Formula, Symmetry, Case, Theory, Remark, Transition level above valence band (+1/0) [eV]
CaPdP2O7, "Imma, orthorhombic", point defect La_Ca, ML-DD-RSH-CAM, further charges may be stable, 3.44
scandium(III) selenide (Sc2Se3), "C2/m, monoclinic", point defect Li_i, ML-HSE, further charges may be stable, 1.40
RbScMo2O8, "Pbcn, orthorhombic", point defect O_i, ML-HSE, further charges may be stable, 1.57
CdSiAsP, Cc, Nb on Si's site, ML-DD-RSH-CAM, further charges may be stable, 0.50
Cs2MgSnS4, I-4, Cs vacancy, ML-r²SCAN+rVV10 with HSE06 band edges, further charges may be stable, 0.55
AgHg2GaS4, I-42m, La on Hg's site, ML-HSE, further charges may be stable, 1.18
calcium pyrovanadate (Ca2V2O7), "C2/m, monoclinic", point defect H_i, ML-DD-RSH-CAM, further charges may be stable, 3.39
ordered Ga0.2In0.8Sb, "Imm2, orthorhombic", point defect Sb_In, ML-HSE, further charges may be stable, 0.44
barium hexafluorostannate (BaSnF6), "R-3, rhombohedral", point defect Cu_F, ML-r²SCAN with HSE06 band edges, further charges may be stable, 4.84
silicon oxide phosphate (Si5O(PO4)6), "R-3, rhombohedral", point defect As_Si, ML-HSE, further charges may be stable, 4.08
LaCl3, P63/m, O on Cl's site, ML-DD-RSH-CAM, further charges may be stable, 2.39
BiC3N3H6S6, "P-1, triclinic", point defect C_i, ML-HSE, further charges may be stable, 1.40
Na2PtSe2, Cmc21, F on Se's site, ML-r²SCAN with HSE06 band edges, further charges may be stable, 0.75
Cs2BaY2O8, "R-3m, rhombohedral", point defect v_O, ML-HSE, further charges may be stable, 0.97
ordered AlAs0.875Sb0.125, "F-43m, cubic", point defect Sb_i, ML-HSE, further charges may be stable, 0.81
Sr3GaP3, Cmce, Ga on P's site, ML-HSE, further charges may be stable, 0.53